Estimates, from a fitted model

For each compound: ML-estimated energy gap [eV]; ML-estimated compression modulus [gigapascals]
Ag0.95K0.05Cd2GaSe4 = 1.49 49.9
Nb0.96Ti0.04O2 = 0.63 211
Na4SrSe3 = 3.03 30.7
MnCN2 = 3.50 87
CaSe3 (P-42_1m) = 1.54 37.5
Rb0.1Cs1.9BaSn3Se8 = 2.02 16.6
EuZnGeSe4 = 2.15 38.3
Ga0.68In0.32As0.2Sb0.8 = 0.49 58
Tl4PbS3 (P4/ncc) = 0.83 23.0
Cd2ZrSe4 = 1.40 48.3
RbLaGeS4 = 3.44 24.0
TeS3 = 1.99 14.3
Br6CuI2K4Mn = 2.29 15.8
La2Co2S2O3 = 1.49 90
Br3Cl3Hg = 2.44 10.2
RbMgFeF6 = 3.97 49.8
CeOBr = 3.09 53
RbBa2Br5 = 6.13 20.1
Na2ScGaTe4 = 1.17 25.2
YbGe2Se3.8S0.2 = 1.06 39.4
ISb = 0.94 16.9
Al13Ag3Se21 = 2.82 43.6
GaAs0.98Bi0.02 = 1.22 73
BaBi0.92Ce0.08ClO2 = 3.61 40.1
MoS0.51Se1.49 = 1.65 50
KMgCO3F = 7.43 65
Mg0.19Ga1.81O3 = 5.12 191
Ag5C6Se6 = 2.15 32.2
Al3V4BiSe2O20 = 2.73 62
Hf0.99Co0.01S2 = 2.02 38.0
Na2SnBr3F3 (Fm-3m) = 3.15 20.5
LaSBr = 3.67 48.1